Surrogate-model predictions for materials that may not exist

Within ML-r²SCAN, neutral V_Sr in Sr9Cu2Zn4O14 (space group C2/m) (Sr-rich) is found to have a formation energy E_f of 6.84 eV.
Neutral V_N in MnHf2MoN2 (space group Pmma) (N-rich) was studied in ML-r²SCAN, where its formation energy E_f equals 3.21 eV.
Within ML-r²SCAN, a neutral Ta vacancy in Ta6PdC5 (space group P63/mmc) (Ta-rich) is found to have a formation energy E_f of 2.88 eV.
A neutral In vacancy in AuInSe2 (space group I-42m) (In-rich) was studied in ML-r²SCAN+rVV10, where its formation energy E_f equals 3.91 eV.
Within ML-r²SCAN, a neutral O vacancy in Li5Nb6O16 (space group R32) (O-rich) is found to have a formation energy E_f of 5.89 eV.
Neutral V_N in ordered In0.5Al0.5N (space group Pna21) (N-rich) was studied in ML-r²SCAN, where its formation energy E_f equals 3.14 eV.
A neutral Mn vacancy in MnI2O5 (space group Pbcn) (Mn-rich) was studied in ML-r²SCAN+U, where its formation energy E_f equals 5.05 eV.
Neutral V_O in Sr2Mo2O5 (space group P4/mmm) (O-rich) was studied in ML-r²SCAN, where its formation energy E_f equals 4.99 eV.
Within ML-r²SCAN, a neutral Sc vacancy in Sc4VRh5 (space group P4/mmm) (Sc-rich) is found to have a formation energy E_f of 2.84 eV.
Neutral Vac_C in V7C8 (space group P-1) (C-rich) was studied in ML-r²SCAN, where its formation energy E_f equals -0.17 eV.
Within ML-r²SCAN, neutral V_Se in Nb5Se4 (space group I4/m) (Se-rich) is found to have a formation energy E_f of 3.59 eV.
A neutral I vacancy in AgBI4 (space group P21/c) (I-rich) was studied in ML-r²SCAN+rVV10, where its formation energy E_f equals 1.97 eV.